Machine-learning estimates, not calculations

We ran ML-HSE06 on the sulfur–nickel complex (S$_\text{N}$–Ni$_\text{i}$) in sinoite (disilicon dinitride oxide) (remark: shallow levels aren't counted) and found that its transition level above valence band (+1/-1) is 4.65 eV.

When Ag on Hf's site next to Mo on Hf's site in monoclinic HfO2 (space group P21/c) is calculated with surrogate HSE06 (remark: shallow levels aren't counted), the transition level above valence band (0/-1) is 1.55 eV.

When the iodine–titanium complex (IN–TiGa) in hexagonal gallium mononitride is calculated with ML-HSE06 (remark: shallow levels aren't counted), the transition level above valence band (+3/+2) is 1.55 eV.

We ran surrogate HSE06 on the nitrogen–tungsten complex (NO–WAl) in corundum (aluminum(III) oxide) (remark: shallow levels aren't counted) and found that its transition level above valence band (+1/0) is 4.31 eV.

When the niobium–sulfur complex (NbC–SC) in 4H-carborundum is calculated with ML-predicted HSE06 (remark: shallow levels aren't counted), the transition level above valence band (+2/+1) is 1.97 eV.

We ran ML-predicted HSE06 on the iron–tin complex (FeSi–SnSi) in quartz (silicon(IV) oxide) (space group P3$_2$21) (remark: shallow levels aren't counted) and found that its transition level above valence band (+1/0) is 0.92 eV.

We ran ML-HSE06 on the zinc–nickel complex (Zn$_\text{Al}$–Ni$_\text{i}$) in wurtzite aluminium nitride (remark: shallow levels aren't counted) and found that its transition level above valence band (0/-1) is 3.27 eV.

We ran surrogate HSE06 on interstitial Mn next to interstitial Ni in diamond cubic Si (space group Fd-3m) (remark: shallow levels aren't counted) and found that its transition level above valence band (+1/0) is 0.94 eV.

When the barium–beryllium complex (BaB–BeB) in c-boron nitride is calculated with surrogate HSE06 (remark: shallow levels aren't counted), the transition level above valence band (+1/0) is 0.53 eV.

We ran estimated HSE06 on the iron–gallium complex (FeZr–GaZr) in monoclinic zirconium(IV) oxide (space group P2$_1$/c) (remark: shallow levels aren't counted) and found that its transition level above valence band (+1/0) is 0.8 eV.

When the sulfur–chromium complex (S$_\text{Ge}$–Cr$_\text{i}$) in alpha-germanium is calculated with surrogate HSE06 (remark: shallow levels aren't counted), the transition level above valence band (+1/0) is 0.59 eV.

We ran ML-HSE06 on the vacancy–carbon complex (V$_\text{O}$–C$_\text{i}$) in magnesium monoxide (space group Fm-3m) (remark: shallow levels aren't counted) and found that its transition level above valence band (+1/0) is 3.77 eV.